Estimates, from a fitted model

Columns: ML-estimated highest optical phonon frequency [cm⁻¹]; ML-estimated incompressibility [GPa]; ML-estimated volume per atom V₀ [Å^3]
SmSc2O4 is 660 171 12.44
KGd3 is 127 17.4 40.9
YPOs is 373 172 17.55
Yb3MnFe2As5 is 275 73 19.61
Au2O7Te2 is 787 77 13.73
Co7.59Ni1.41S8 is 376 110 14.48
Sb2S2.82Be0.18 is 437 27.6 24.1
CRhSi2O6 is 1614 55 13.56
YZnSe3 is 251 49.7 25.0
Pt0.08Zn0.92Br2 is 251 16.2 29.4
Li3FeS3 is 441 35.4 17.46
CoO3 is 979 37.0 11.89
Y6NiCl10 is 321 32.9 26.3
GeHI is 1880 11.8 26.9
KCa(NO2)3 is 1480 30.2 13.81
KYTe2 is 167 29.7 35.0
MnBrF6 is 647 14.4 14.96
Se16H22N8O is 2481 12.4 14.70
Fd-3m TlTi2O4 is 783 103 13.62
B0.4As0.6 is 725 81 15.56
PbCrS(TeS4) is 438 30.9 23.2
Cu2Bi2Ir4Se11 is 236 80 21.3
Ba2MgO8TiW is 855 113 13.43
Mg0.994Cr1.9Al0.003O4.101 is 689 193 10.28